{"compound": "RaK2Ag3Bi2", "space_group": "R-3, No. 148", "method": "ML-r²SCAN+rVV10", "electron mass m* in the basal (ab) plane [m0]": 0.247}